As for Zn2HIO6, its ML-estimated highest Γ-point phonon frequency is 1884 wavenumbers. As for BaSe2H2, its ML-estimated highest Γ-point phonon frequency is 2248 wavenumbers. As for In0.96Ga0.04As, its ML-estimated highest Γ-point phonon frequency is 227 wavenumbers. As for KSb2TeO8, its ML-estimated highest Γ-point phonon frequency is 860 wavenumbers. As for MnFe2S3, its ML-estimated highest Γ-point phonon frequency is 377 wavenumbers.